{"compound": "SrPdPt2O6(111)", "space_group": "Cmmm", "method": "ML-DFT (r2SCAN)", "estimated band gap at the surface [eV]": 0.09}